Output of a DFT surrogate for known or invented materials (not first-principles results).

formula  space group  method  vibrational free energy at 298 K [meV atom⁻¹]
TaSb  I41md  ML-DFT (r2SCAN)  -28
Hf3Si4SnO16  P312  ML-DFT (r2SCAN)  67
EuNi2P2  I4/mmm  ML-DFT (r2SCAN)  -8
AgCN4H4  P-1  ML-r2SCAN+rVV10  166
NaAuS4O14  P21/c  ML-DFT (r2SCAN)  64
NaErS2  R-3m  ML-DFT (r2SCAN)  -16
HfCoGe2  P4/nmm  ML-DFT (r2SCAN)  -18
Y7Hf3Al17Zn2  Pmm2  ML-DFT (r2SCAN)  -6
MnFeF6  P2/c  ML-r2SCAN+U  21
Ag3Sc3HfSe8  R-3m  ML-DFT (r2SCAN)  -47
ScInFeCoO6  P-1  ML-r2SCAN+U  44
VP  P-6m2  ML-DFT (r2SCAN)  34
HfNBr  R-3m  ML-r2SCAN+rVV10  12
Na12NbAlW2O16  P21  ML-DFT (r2SCAN)  33
AgSc5O8  F-43m  ML-DFT (r2SCAN)  38
FeP2F8  P-1  ML-r2SCAN+U+rVV10  26